Surrogate-model predictions for possibly hypothetical materials

ML-r2SCAN+rVV10 predicts that Ca(111) on Pt2Si(101) (ThH2 structure) (remark: this method failed a lab check) has a Wad (capped at 2γ_metal) of 1.14 J m-2.
ML-r²SCAN gives MgRhIn4 (space group Cmcm) an ε″ (interband, 0.5 eV) of 87.
ML-r²SCAN predicts that Hg12CoTl6Se7S9 (space group C2/m, monoclinic) has a paramagnetic Curie temperature θp of -30 K.
ML-r²SCAN gives ScCuSiAs (space group Fmm2) a lowest-energy plasmon of 17.4 eV.